These calculated values have been blurred a little, so none is exact

* wurtzite GaN (No. 186), complex formed by a Si-for-Ga substitution and a Mg-for-Ga substitution: approximate HSE binding energy for (Mg(Ga)-Si(Ga))× formed from Mg(Ga)′ + Si(Ga)• (energy released on pairing) 1.15 eV
* C-type O3Sc2, complex formed by a Si-for-Sc substitution and a N-for-O substitution: approximate HSE binding energy for (N(O)-Si(Sc))•••• formed from N(O)••• + Si(Sc)• (energy released on pairing) 1.17 eV
* beta-N4Si3, complex formed by a Ti-for-Si substitution and a Mg-for-Si substitution: approximate HSE binding energy for (Mg(Si)-Ti(Si))× formed from Mg(Si)× + Ti(Si)× (energy released on pairing) 0.77 eV
* α-quartz SiO2 (P3221), F on O's site next to Sn on Si's site: approximate HSE (remark: the host may rearrange around F_O(0)) binding energy for (F(O)-Sn(Si))× formed from F(O)× + Sn(Si)× (energy released on pairing) 2.08 eV
* baddeleyite-type HfO2, complex formed by interstitial F and a Mg-for-Hf substitution: approximate HSE (remark: Mg_Hf–F_i can rearrange into a lower defect; F_i can rearrange into a lower defect) binding energy for (Mg(Hf)-F(i))′′′ formed from Mg(Hf)′′ + F(i)′ (energy released on pairing) -0.33 eV
* monoclinic HfO4Zr (No. 7), complex formed by a Sr-for-Hf substitution and a C-for-O substitution, an ordered alloy: approximate HSE binding energy for (C(O)-Sr(Hf))′′′ formed from C(O)′ + Sr(Hf)′′ (energy released on pairing) -0.04 eV
* c-Si, complex formed by interstitial Cl and a substitutional Sn impurity: approximate HSE binding energy for (Sn(Si)-Cl(i))× formed from Sn(Si)× + Cl(i)× (energy released on pairing) -0.28 eV
* cubic Y2O3 (Ia-3), Ca on Y's site next to Hf on Y's site: approximate HSE binding energy for (Ca(Y)-Hf(Y))× formed from Ca(Y)′ + Hf(Y)• (energy released on pairing) 0.97 eV
* 4H-CSi, complex formed by a missing Si atom and a B-for-C substitution: approximate HSE (remark: B_C–v_Si(0) can rearrange into a lower defect; B_C–v_Si can rearrange into a lower defect; v_Si can rearrange into a lower defect) binding energy for (B(C)-V(Si))× formed from B(C)× + V(Si)× (energy released on pairing) 1.8 eV
* zinc-blende GaP (No. 216), complex formed by a missing Ga atom and a Te-for-P substitution: approximate HSE (remark: v_Ga can rearrange into a lower defect) binding energy for (Te(P)-V(Ga))• formed from Te(P)• + V(Ga)× (energy released on pairing) 1.14 eV
* β-Ga2O3 (No. 12), complex formed by a Mg-for-Ga substitution and a Ge-for-Ga substitution: approximate HSE binding energy for (Ge(Ga)-Mg(Ga))• formed from Ge(Ga)• + Mg(Ga)× (energy released on pairing) 0.05 eV
* diamond-cubic Ge (Fd-3m), Ga on Ge's site next to P on Ge's site: approximate HSE binding energy for Fermi level at the valence band maximum (energy released on pairing) 0.45 eV
* ZrSiO4 (I41/amd), F on O's site next to a vacancy of O: approximate HSE (remark: the host may rearrange around F_O(-1)) binding energy for (F(O)-V(O))′′ formed from F(O)′ + V(O)′ (energy released on pairing) 0.86 eV
* bixbyite In2O3, complex formed by a N-for-O substitution and an Al-for-In substitution: approximate HSE (remark: the host may rearrange around Al_In–N_O(+5); Al_In–N_O(+5) may not be converged; N_O(+5) may not be converged) binding energy for Fermi level at the host's own trapped hole's level (energy released on pairing) 0.44 eV
* zinc-blende GeSi (No. 216), complex formed by interstitial H and a P-for-Ge substitution, an ordered alloy: approximate HSE binding energy for neutral pair from neutral constituents (energy released on pairing) 1.67 eV
* zircon-type HfO4Si, complex formed by a missing O atom and a La-for-Hf substitution: approximate HSE binding energy for (La(Hf)-V(O))•• formed from La(Hf)× + V(O)•• (energy released on pairing) 1.02 eV